# Machine-learning estimates for known or invented materials (not first-principles results)

Formula & Symmetry & Functional & Electrical resistivity at 300 K [μΩ cm] \\
\hline
rhombohedral Zr$_4$VN$_2$ & R$\bar{3}$ & ML-DFT-r2SCAN & 109 \\